* VNi2Ga/CdSe(0001) interface: ML-r2SCAN with HSE06 band edges (remark: this method failed a lab check) electron barrier -0.39 eV